Machine-learning estimates, not calculations

{"formula": "Cu(111) [Fm-3m] on a Ba₂SnO₄(001) [I4/mmm] substrate", "xc": "ML-r²SCAN+rVV10", "remark": "this method failed a lab check: work of separation", "work per unit area to separate the interface into two free surfaces [J/m2]": 0.67}
{"formula": "I41/amd YSi2(001) on Pm-3m ScRh3(111)", "xc": "ML-r²SCAN+rVV10", "work per unit area to separate the interface into two free surfaces [J/m2]": 3.86}
{"formula": "YbPd(111) [Pm-3m] on a Hf(10-10) [P6₃/mmc] substrate", "xc": "ML-r²SCAN+rVV10", "work per unit area to separate the interface into two free surfaces [J/m2]": 3.32}
{"formula": "V₆Si₅(010) [Ibam] on a ScNbO₄(010) [P2/c] substrate", "xc": "ML-r²SCAN+rVV10", "remark": "this method failed a lab check: work of separation", "work per unit area to separate the interface into two free surfaces [J/m2]": 1.49}
{"formula": "P63/mmc Ru(10-10) on Ibam SiS2(010)", "xc": "ML-r²SCAN+rVV10", "remark": "this method failed a lab check: work of separation", "work per unit area to separate the interface into two free surfaces [J/m2]": 1.98}
{"formula": "P21/c La2Si2O7(001) on Pnma AlO2H(100)", "xc": "ML-r²SCAN+rVV10", "work per unit area to separate the interface into two free surfaces [J/m2]": 0.96}
{"formula": "Cmcm FeAl6(100) on P63/mmc NiAs(10-10)", "xc": "ML-r²SCAN+rVV10", "work per unit area to separate the interface into two free surfaces [J/m2]": 2.23}
{"formula": "FePd(101) [P4/mmm] on a KAgO(110) [I4/mmm] substrate", "xc": "ML-r²SCAN+rVV10", "remark": "this method failed a lab check: work of separation", "work per unit area to separate the interface into two free surfaces [J/m2]": 0.79}
{"formula": "Mo₂B(001) [I4/mcm] on a Pt₂Si(112) [I4/mmm] substrate", "xc": "ML-r²SCAN+rVV10", "work per unit area to separate the interface into two free surfaces [J/m2]": 4.26}
{"formula": "MnIr(110) [P4/mmm] on a BaNb₇O₉(001) [P4/mmm] substrate", "xc": "ML-r²SCAN+rVV10", "work per unit area to separate the interface into two free surfaces [J/m2]": 1.82}
{"formula": "P63/mmc Ti2GaC(10-10) on Pnma PtSi(101)", "xc": "ML-r²SCAN+rVV10", "work per unit area to separate the interface into two free surfaces [J/m2]": 2.12}
{"formula": "YScO₃(100) [Pnma] on a SmSF(001) [P4/nmm] substrate", "xc": "ML-r²SCAN+rVV10", "work per unit area to separate the interface into two free surfaces [J/m2]": 1.04}
{"formula": "Pnma Co2Si(101) on P6/mmm LaCu2(10-11)", "xc": "ML-r²SCAN+rVV10", "work per unit area to separate the interface into two free surfaces [J/m2]": 3.33}
{"formula": "NbTe₂(20-1) [C2/m] on a Ga₂O₃(01-12) [R-3c] substrate", "xc": "ML-r²SCAN+rVV10", "remark": "this method failed a lab check: work of separation", "work per unit area to separate the interface into two free surfaces [J/m2]": 0.4}
{"formula": "Ir(001) deposited on BeO(10−10)", "xc": "ML-r²SCAN+rVV10", "remark": "this method failed a lab check: a work of adhesion's change between two substrates", "reversible work per unit area to separate the interface into two free surfaces [J/m2]": 1.01}
{"formula": "I4/mmm Ba2PbO4(001) on Fm-3m Mg2Si(110)", "xc": "ML-r²SCAN+rVV10", "work per unit area to separate the interface into two free surfaces [J/m2]": 1.79}
{"formula": "NiSb(10-10) [P6₃/mmc] on a HfZrO₄(001) [P-1] [baddeleyite (001)] substrate", "xc": "ML-r²SCAN+rVV10", "remark": "this method failed a lab check: work of separation", "work per unit area to separate the interface into two free surfaces [J/m2]": 0.48}
{"formula": "Cs₂HgO₂(001) [I4/mmm] on a SrTiO₃(100) [Pm-3m] substrate", "xc": "ML-r²SCAN+rVV10", "work per unit area to separate the interface into two free surfaces [J/m2]": 0.39}
{"formula": "Pnma CoB(210) on P4/mmm TiAl(001)", "xc": "ML-r²SCAN+rVV10", "work per unit area to separate the interface into two free surfaces [J/m2]": 5.15}
{"formula": "P4/mmm CuAu(101) on Pmmn Cu3Sn(100)", "xc": "ML-r²SCAN+rVV10", "work per unit area to separate the interface into two free surfaces [J/m2]": 2.33}
{"formula": "Zr(0001) deposited on B-ended ZrB₂(0001)", "xc": "ML-r²SCAN+rVV10", "remark": "this method has passed no lab check, and failed one on pairs that react", "reversible work per unit area to separate the interface into two free surfaces [J/m2]": 7.97}
{"formula": "Pd₃B(001) [Pnma] on a Nb₂AlC(0001) [P6₃/mmc] substrate", "xc": "ML-r²SCAN+rVV10", "work per unit area to separate the interface into two free surfaces [J/m2]": 4.37}
{"formula": "TiC(100) [Fm-3m] on a Ta₂Se₃(10-1) [P2₁/m] substrate", "xc": "ML-r²SCAN+rVV10", "work per unit area to separate the interface into two free surfaces [J/m2]": 0.46}
{"formula": "P63/mmc Zn(0001) on Fm-3m Ca(100)", "xc": "ML-r²SCAN+rVV10", "work per unit area to separate the interface into two free surfaces [J/m2]": 1.52}
{"formula": "Tl(0001) on Re-ended ReB2(0001) (rhenium diboride structure)", "xc": "ML-r²SCAN+rVV10", "remark": "this method has passed no lab check, and failed one on pairs that react", "reversible work per unit area to separate the interface into two free surfaces [J/m2]": 2.12}
{"formula": "Ir₄Si₅(001) [P2₁/m] on a ZrH₂(101) [I4/mmm] substrate", "xc": "ML-r²SCAN+rVV10", "work per unit area to separate the interface into two free surfaces [J/m2]": 3.27}
{"formula": "P6/mmm LaGa2(10-12) on Pnma IrSi(011)", "xc": "ML-r²SCAN+rVV10", "work per unit area to separate the interface into two free surfaces [J/m2]": 2.51}
{"formula": "Al₂O₃(0001) [R-3c] on a LaSeF(0001) [P6₃/mmc] substrate", "xc": "ML-r²SCAN+rVV10", "work per unit area to separate the interface into two free surfaces [J/m2]": 1.45}
{"formula": "TaN(11-20) [P-62m] on a NbRu(101) [P4/mmm] substrate", "xc": "ML-r²SCAN+rVV10", "work per unit area to separate the interface into two free surfaces [J/m2]": 4.01}
{"formula": "MnIr(101) [P4/mmm] on a RhSi(100) [P2₁3] substrate", "xc": "ML-r²SCAN+rVV10", "work per unit area to separate the interface into two free surfaces [J/m2]": 3.6}
{"formula": "Ta₂N(0001) [P-31m] on a CdF₂(110) [Fm-3m] substrate", "xc": "ML-r²SCAN+rVV10", "remark": "this method failed a lab check: work of separation", "work per unit area to separate the interface into two free surfaces [J/m2]": 2.86}
{"formula": "Pm-3m ZrRu(111) on Pnnm Pd2B(010)", "xc": "ML-r²SCAN+rVV10", "work per unit area to separate the interface into two free surfaces [J/m2]": 3.92}